Neural-network predictions for real and hypothetical materials

We ran ML-r²SCAN on N/O site exchange in niobium oxynitride in P2<sub>1</sub>/c (charge: 0) and found that its energy to exchange two nearby atoms is 0.65 eV.

We ran ML-HSE06 on W incorporated on the Nb sublattice in samarium niobate in P-1 (remark: further charges may be stable; 4f levels left out) and found that its transition level above valence band (+1/0) is 3.92 eV.

When Ru<sub>3</sub>Ir/a-HfO<sub>2</sub>, with 4.5 O/nm² at the interface is calculated with ML-r²SCAN (remark: a learned potential made the glass; this method failed a lab check), the effective work function is 5.11 eV.

We ran ML-r²SCAN with HSE06 band edges on Li incorporated on the Sr sublattice in KSr<sub>4</sub>P<sub>2</sub>I<sub>3</sub> in Immm (remark: further charges may be stable) and found that its transition level above valence band (0/-1) is 0.73 eV.